Approximate values from a learned model for known or invented materials (not calculations)

compound	theory	remark	result
β-Al0.75In0.5Ga0.75O3/β-Al1.25Ga0.75O3 on β-Ga2O3(001)	an ML model of a dielectric-dependent hybrid+SOC	this method failed a lab check	electron barrier from β-Al$_{0.75}$In$_{0.5}$Ga$_{0.75}$O$_3$ into β-Al$_{1.25}$Ga$_{0.75}$O$_3$ 1.03 eV
two-layer TaFe$_2$S$_3$ slab	ML-r2SCAN+rVV10	this method failed a lab check	energy per unit area required to separate the layers 0.332 J m-2